{"formula": "rhombohedral CaMg7Ge8As4P12", "sg": "R-3m", "xc": "ML-DFT-r2SCAN", "isotope-pure κph at T = 300 K, averaged over directions (BTE, r2SCAN) [W/m·K]": 5.5}
{"formula": "SrAu2O4", "sg": "C2/c", "case": "temperature: 300", "xc": "ML-DFT-r2SCAN", "isotope-pure κph at T = 300 K, averaged over directions (BTE, r2SCAN) [W/m·K]": 13.0}
{"formula": "orthorhombic NiSc4O7 (nickel scandium oxide)", "sg": "Cmcm", "case": "temperature: 300 K", "xc": "ML-r²SCAN+U", "κ_lat without phonon-isotope scattering [W/m·K]": 9.7}
{"formula": "monoclinic Li2CdGeTe4", "sg": "Pc", "case": "temperature: 300 K", "xc": "ML-DFT-r2SCAN", "κ_lat without phonon-isotope scattering [W/m·K]": 1.97}
{"formula": "LiMgGa2Te3As", "sg": "I-4m2", "case": "temperature: 300", "xc": "ML-r²SCAN+rVV10", "isotope-pure κph at T = 300 K, averaged over directions (BTE, r2SCAN) [W/m·K]": 9.6}
{"formula": "tetragonal Ca2Hf5Ta3SiB3O26", "sg": "P-4m2", "case": "temperature: 300 K", "xc": "ML-DFT-r2SCAN", "κ_lat without phonon-isotope scattering [W/m·K]": 3.6}
{"formula": "monoclinic NaAg2Sb3P6S18", "sg": "P2_1", "case": "temperature: 300 K", "xc": "ML-r²SCAN+rVV10", "κ_lat without phonon-isotope scattering [W/m·K]": 0.54}
{"formula": "tetragonal RaO2 (radium oxide)", "sg": "I4/mmm", "case": "temperature: 300", "xc": "ML-DFT-r2SCAN", "isotope-pure κph at T = 300 K, averaged over directions (BTE, r2SCAN) [W/m·K]": 3.24}
{"formula": "Mg2CdZnSe4", "sg": "I-42m", "xc": "ML-r²SCAN+rVV10", "isotope-pure κph at T = 300 K, averaged over directions (BTE, r2SCAN) [W/m·K]": 7.8}
{"formula": "trigonal AlSiAsO6", "sg": "P-31c", "case": "temperature: 300", "xc": "ML-DFT-r2SCAN", "isotope-pure κph at T = 300 K, averaged over directions (BTE, r2SCAN) [W/m·K]": 35}
{"formula": "InAl3S4", "sg": "P63/mmc", "case": "temperature: 300", "xc": "ML-DFT-r2SCAN", "isotope-pure κph at T = 300 K, averaged over directions (BTE, r2SCAN) [W/m·K]": 11.2}
{"formula": "monoclinic Tl2BaHfS4 (thallium barium hafnium sulfide)", "sg": "C2/c", "case": "temperature: 300 K", "xc": "ML-r²SCAN+rVV10", "κ_lat without phonon-isotope scattering [W/m·K]": 0.61}
{"formula": "monoclinic Mg3VO4 (magnesium vanadium oxide)", "sg": "P2/c", "case": "temperature: 300 K", "xc": "ML-r²SCAN+U", "κ_lat without phonon-isotope scattering [W/m·K]": 26.4}
{"formula": "KBe2(BO3)F2", "sg": "R32", "case": "at 300 K", "xc": "ML-DFT-r2SCAN", "κ_lat without phonon-isotope scattering [W/m·K]": 3.6}
{"formula": "triclinic LaCo2AlO5 (lanthanum cobalt aluminum oxide)", "sg": "P-1", "case": "temperature: 300 K", "xc": "ML-r²SCAN+U", "κ_lat without phonon-isotope scattering [W/m·K]": 2.79}
{"formula": "rhombohedral BiAuSe2 (bismuth gold selenide)", "sg": "R-3m", "case": "temperature: 300 K", "xc": "ML-DFT-r2SCAN", "κ_lat without phonon-isotope scattering [W/m·K]": 2.26}
{"formula": "monoclinic Ba2PuO(AsO4)2", "sg": "C2/c", "case": "temperature: 300 K", "xc": "ML-r²SCAN+U", "κ_lat without phonon-isotope scattering [W/m·K]": 1.34}
{"formula": "rhombohedral Rb16HgSi4P8", "sg": "R-3m", "case": "temperature: 300", "xc": "ML-DFT-r2SCAN", "isotope-pure κph at T = 300 K, averaged over directions (BTE, r2SCAN) [W/m·K]": 0.34}
{"formula": "monoclinic Mn4As4P3S9", "sg": "P2_1", "case": "temperature: 300 K", "xc": "ML-r²SCAN+rVV10", "κ_lat without phonon-isotope scattering [W/m·K]": 2.31}
{"formula": "tetragonal K3UF7 (potassium uranium fluoride)", "sg": "I4_1/a", "case": "temperature: 300 K", "xc": "ML-r²SCAN+U", "κ_lat without phonon-isotope scattering [W/m·K]": 1.18}
{"formula": "HgTiMoO6", "sg": "Pbcn", "case": "at 300 K", "xc": "ML-DFT-r2SCAN", "κ_lat without phonon-isotope scattering [W/m·K]": 2.04}
{"formula": "ZnCdS2", "sg": "P-4m2", "case": "at 300 K", "xc": "ML-r²SCAN+rVV10", "κ_lat without phonon-isotope scattering [W/m·K]": 14.0}
{"formula": "trigonal BaPaMoO6 (barium protactinium molybdenum oxide)", "sg": "P-31c", "case": "temperature: 300 K", "xc": "ML-DFT-r2SCAN", "κ_lat without phonon-isotope scattering [W/m·K]": 2.06}
{"formula": "monoclinic Rb2Mg2S3 (rubidium magnesium sulfide)", "sg": "C2/m", "case": "temperature: 300 K", "xc": "ML-r²SCAN+rVV10", "κ_lat without phonon-isotope scattering [W/m·K]": 1.61}